Machine-learned estimates follow: all values approximate what the named method would give, and none is a calculation or measurement. Some random noise has been added.

In this work, the segregation energy per atom (most stable interface position minus a position inside the semiconductor) for one platinum atom in an interstitial position at the Si(110) face beneath a layer of Na (bcc) (remark: an idealized interface) at the ML-estimated r2SCAN level is -2.1 eV.
For interstitial iron at the Si(111) face beneath a layer of Pb (fcc) (remark: an idealized interface), we find the ML-estimated r2SCAN bulk-to-interface transfer energy (dopant energy at the best interface site minus that in the semiconductor) to be -0.9 eV.
Density functional theory with ML-estimated r2SCAN puts the segregation energy (dopant energy at the best interface site minus that inside the semiconductor) for interstitial platinum where TaRu meets SiGe(100) (remark: an idealized interface) at -2.3 eV.
Note on an interface between YSi (CrB type) and SiGe(110) containing a single molybdenum interstitial (remark: an idealized interface): dopant segregation energy (best interface site relative to the semiconductor interior, negative if the interface is preferred) with ML-estimated r2SCAN is -1.2 eV.
Modelling interstitial nitrogen sitting between the Re film and the Si(110) surface (remark: an idealized interface) with ML-estimated r2SCAN, one finds that the best-site segregation energy is about -2.2 eV.
With exchange and correlation described by ML-estimated r2SCAN, the bulk-to-interface segregation energy for the sulfur-on-Ge substitution where Ca2In (relaxed from COD 7222694) meets Ge(110) (remark: an idealized interface) is about -3.4 eV.
Next is interstitial scandium sitting between the TiSi (FeB type) film and the Ge(110) surface (remark: an idealized interface), where ML-estimated r2SCAN puts the interfacial dopant segregation energy at -2.3 eV.
The ML-estimated r2SCAN value of the interfacial segregation energy for the ScGe/Ge(111) heterointerface hosting boron at an interstitial site (remark: an idealized interface) is -3.01 eV.
The ML-estimated r2SCAN value of the segregation energy for substitutional carbon located at the Si(110)/Au2Ga boundary (remark: an idealized interface) is about -0.42 eV.
The ML-estimated r2SCAN result for the solute segregation energy (energy with the dopant at its preferred interface site less that with it in the semiconductor) of interstitial tungsten at the plane of contact between Lu and Si(100) (remark: an idealized interface) is -3.2 eV.
Density functional theory with ML-estimated r2SCAN puts the interfacial segregation energy (energy at the preferred interface site, taking the semiconductor interior as zero) for a single platinum interstitial sitting between the LaSi film and the SiGe(100) surface (remark: an idealized interface) at -2.10 eV.
The segregation energy (dopant energy at the best interface site minus that inside the semiconductor) that ML-estimated r2SCAN assigns to an extra iron atom between lattice sites sitting between the VGe2 film and the Si(100) surface (remark: an idealized interface) is -2.5 eV.
The ML-estimated r2SCAN interface segregation energy for tellurium substituting for Si at an interface site in the CaSi (CrB type)/Si(110) stack (remark: an idealized interface) is -1.8 eV.
Within the ML-estimated r2SCAN approximation, the dopant segregation energy (best interface site relative to the semiconductor interior, negative if the interface is preferred) for the B_Si substitutional defect at the interface that Si(111) forms with Ca2N (remark: an idealized interface) takes the value about -0.5 eV.
The ML-estimated r2SCAN functional places the segregation energy per atom (most stable interface position minus a position inside the semiconductor) for the Sb_Si substitutional defect at the interface of Ta3Au on Si(110) (remark: an idealized interface) at about -0.99 eV.
For the bulk-to-interface transfer energy (dopant energy at the best interface site minus that in the semiconductor) for the a-AlO1.29N0.14/Si(100) interface with interstitial chlorine (remark: an idealized interface; a learned potential made the glass), the ML-estimated r2SCAN value is about -2.5 eV.
Turning to an interface between Sb and SiGe(110) containing a substitutional antimony atom (remark: an idealized interface), the ML-estimated r2SCAN solute segregation energy (energy with the dopant at its preferred interface site less that with it in the semiconductor) amounts to about -1.1 eV.
